Approximate values from a learned model (not first-principles results):

Within ML-r²SCAN, SrZn2PdSi [P4/nmm] is found to have a largest intraband plasma frequency of 5.0 eV.

NbPd6Ag [P4/mmm] was studied in ML-r²SCAN, where its largest intraband plasma frequency equals 4.3 eV.

Within ML-r²SCAN, Ce5Pt5Sc4Sn6 [#7] is found to have a largest intraband plasma frequency of 1.6 eV.

Within ML-r²SCAN, LaY2ScSe4 [P2/m] is found to have a largest intraband plasma frequency of 5.5 eV.

CoSi2Ta [#129] was studied in ML-r²SCAN, where its largest intraband plasma frequency equals 3.0 eV.

Within ML-r²SCAN, Al3BiPd4Sr2 [#115] is found to have a largest intraband plasma frequency of 5.0 eV.

CSnY4Zn [#63] was studied in ML-r²SCAN, where its largest intraband plasma frequency equals 1.1 eV.

Au6Cu5Sc [#65] was studied in ML-r²SCAN, where its largest intraband plasma frequency equals 6.1 eV.

Ni2RhV [#123] was studied in ML-r²SCAN, where its largest intraband plasma frequency equals 3.7 eV.

AgCu7 [#69] was studied in ML-r²SCAN, where its largest intraband plasma frequency equals 8.8 eV.

Within ML-r²SCAN, MgRhSn4 [I4/mcm] is found to have a largest intraband plasma frequency of 4.6 eV.

EuPtSi2Zn4 [#123] was studied in ML-r²SCAN, where its largest intraband plasma frequency equals 4.3 eV.

Ag4Ca3Sr [#81] was studied in ML-r²SCAN, where its largest intraband plasma frequency equals 4.7 eV.

Within ML-r²SCAN, Ag5Y4Zr [#123] is found to have a largest intraband plasma frequency of 4.5 eV.

Bi6In5La21N8 [#139] was studied in ML-r²SCAN+rVV10, where its largest intraband plasma frequency equals 2.3 eV.

AgBiNaO4 [#74] was studied in ML-r²SCAN+U, where its largest intraband plasma frequency equals 1.4 eV.

Within ML-r²SCAN, AgCu5Sn6 [#12] is found to have a largest intraband plasma frequency of 7.6 eV.

Within ML-r²SCAN, Al16IrRh3S4Si8 [#65] is found to have a largest intraband plasma frequency of 3.1 eV.

AsHg2P [#8] was studied in ML-r²SCAN+rVV10, where its largest intraband plasma frequency equals 4.0 eV.

Within ML-r²SCAN, Cd2In3Ni [#194] is found to have a largest intraband plasma frequency of 6.1 eV.

MgB3Ga [Cmcm] was studied in ML-r²SCAN, where its largest intraband plasma frequency equals 6.4 eV.

Within ML-r²SCAN, GeTe2Zr4 [#8] is found to have a largest intraband plasma frequency of 2.2 eV.

Within ML-r²SCAN, AuHgLa [#189] is found to have a largest intraband plasma frequency of 4.4 eV.

Within ML-r²SCAN, Y8MgAg2 [C2/m] is found to have a largest intraband plasma frequency of 2.0 eV.